Surrogate-model predictions

Ta2AlC(0001) on Pt2B(0001) | ML-r2SCAN+rVV10 | W_sep: 6.26 J m⁻²